Estimates from a network trained on simulations for known or invented materials (not simulated directly):

Q: What does ML-DFT-HSE06 give for Hf2PtO6 (Pbcn)?
A: The predicted least direct gap is 3.79 eV.

Task: estimate the ML-DFT-r2SCAN result for RbK3Te2O8 (P-3m1, #164).
Answer: electron density of states mass 0.61 m_e

Q: What does ML-r²SCAN+U shifted to the HSE06 gap give for FeV(As2O7)2 (P1)?
A: The birefringence at long wavelengths is 0.062.

Task: estimate the ML-DFT-r2SCAN result for Lu3RbAsCl4O4F3 (R3, #146).
Answer: distance to the next conduction band 1.57 eV

Q: What does ML-r²SCAN+U shifted to the HSE06 gap give for SnCaLa2O6 (C2/m, #12)?
A: The birefringence at 589 nm is 0.056.

Q: What does ML-DFT-r2SCAN give for GaAl3F12 (P3c1, #158)?
A: The predicted gap slope with log volume is -6.70 eV.

Q: What does ML-r²SCAN+rVV10 give for Sc(0001) on TaN-ended Ta2N(11−21) (ε-Fe2N structure)?
A: The spacing is 2.24 Å.

Q: What does ML-DFT-r2SCAN give for Sr2Zr6Cu4Si5Pd9 (P3, #143)?
A: The absorption of a small sphere in water (400 to 700 nm) is 13.9 μm²/μm³.

Task: estimate the ML-DFT-r2SCAN result for Li5Ca2F12 (P-1, #2).
Answer: predicted least direct gap slope with log volume 0.41 eV

Q: What does ML-DFT-r2SCAN give for Au2MgFrCl8F2 (P-1, #2)?
A: The hole density of states mass is 8.5 m_e.

Task: estimate the ML-r²SCAN+rVV10 result for Ga2Ag2Te3Po (C2, #5) (at 300 K).
Answer: frequency below which heat is carried (50%) 20.8 cm-1

Task: estimate the ML-r²SCAN with HSE06 band edges result for Ir on As's site in Ca3GaAs3 (Pnma) (in the growth that favours it most) (remark: further charges may be stable).
Answer: formation energy with Fermi level at valence band top (charge +1) 1.93 eV

Q: What does ML-DFT-HSE06 give for a (001) slab of SnAsO5P (P-1, #2) (from the bulk band edges)?
A: The electron affinity is 2.31 eV.

Task: estimate the ML-r²SCAN with HSE06 band edges result for a Tm-on-Er substitution in HfEr2S5 (Pnma, #62) (in the growth that favours it most) (remark: further charges may be stable).
Answer: formation energy with Fermi level at valence band top (charge 0) -0.02 eV

Task: estimate the ML-DFT-r2SCAN result for Ir2PtSi2 (I4/mmm).
Answer: Poisson ratio 0.318

Task: estimate the ML-DFT-r2SCAN result for Tl3Cd2ZnF9 (I4mm).
Answer: hole mass (in the ab plane) 1.37 m_e

Q: What does ML-DFT-r2SCAN give for Al12Ni7Bi2 (P-6, #174)?
A: The interband ε2 (0.5 eV) is 80.

Task: estimate the ML-DFT-HSE06 result for Rb2TeO2 (P21/c, #14).
Answer: refractive index 1.75

Q: What does ML-DFT-r2SCAN give for Rh3CoTaS8 (C2, #5)?
A: The vibrational free energy (50 K) is 46.1 meV/atom.

Task: estimate the ML-r²SCAN+rVV10 shifted to the HSE06 gap result for Si24H20BK (I-42m, #121).
Answer: refractive index at 589 nm 2.66

Task: estimate the ML-DFT-HSE06 result for Ni2Pt3O8 (C2/m).
Answer: electronic polarisability 22.9 Å³ per formula unit

Q: What does ML-DFT-r2SCAN give for Sb2Pt13 (P63/m, #176)?
A: The lowest plasmon is 23.7 eV.

Task: estimate the ML-DFT-r2SCAN result for Ag3Ca3Sb2P (P-62m, #189).
Answer: reflectance (633 nm) 40.8 %

Task: estimate the ML-DFT-r2SCAN result for Sr2Ru(OH)8 (P21/c).
Answer: Debye temperature of the mean phonon frequency 1687 K